Rough figures, taken from calculations and perturbed at random

[approximate HSE06] monoclinic HfO2, first-neighbour pair formed by Sn occupying one Hf site and one Nb atom in place of a host Hf atom: binding energy (positive if they attract) (Nb_Hf(0) + Sn_Hf(-2) → Nb_Hf–Sn_Hf(-2)) = 0.3 eV